Approximate values from a learned model for real and hypothetical materials:

* PdGa₃Sc₃Y₂ in Pmm2: ML-DFT (r2SCAN) ε2 at 0.5 eV excluding the intraband (Drude) term 48
* PdZnF₄ in I4/mcm, neutral fluorine-site vacancy, F-rich: ML-DFT (r2SCAN) net moment change 1.00 μB
* Ti₃AsN₃ in R3m: ML-r²SCAN+rVV10 Young's modulus E 194 GPa
* Zn₃Pt₁₂Sb in Pm3̄n: ML-DFT (r2SCAN) avg. Im ε_inter for λ from 800 to 2500 nm 39.2